Values estimated by a neural network for known or invented materials

With ML-r²SCANh, we obtain for BaMg(CO3)2 in R-3c a static dielectric constant κ of 9.5.

With ML-r²SCAN on a learned potential's paths, we obtain for Ca migration by the interstitial mechanism in Ca3Ga2Te6 in I4/mmm (charge: 2, path: the easiest) a migration energy of 0.54 eV.

With ML-HSE06+SOC, we obtain for the In0.0625Al0.1875Ga0.75As/AlGaAs (Al fraction 0.0625) heterojunction, strained to InP (110) (remark: this method failed a lab check) a ΔEv (first layer relative to the second layer) of -0.08 eV.

With ML-r²SCAN+rVV10 with HSE06 band edges, we obtain for Au(001) on WO3(001) (monoclinic tungsten trioxide structure) an n-SBH of 0.38 eV.

Calculations on a (201)-oriented Al1 C4 V8 surface in C2/m, #12 with ML-r2SCAN meta-GGA yield an electron work function of 4.08 eV.

With ML-r²SCAN+rVV10, we obtain for amorphous Zr0.6Al0.2Ta0.16Y0.04O1.96 (remark: a learned potential made the glass) a Young's modulus (Y) of 134 GPa.

With ML-r2SCAN meta-GGA, we obtain for a (010)-oriented Al1 Ca3 Si3 surface in Imm2, #44 an electron work function of 2.44 eV.

With ML-HSE06 hybrid DFT, we obtain for amorphous Te0.59Ge0.21Si0.11S0.09 (remark: a learned potential made the glass) an estimated bandgap energy with band tails omitted of 1.46 eV.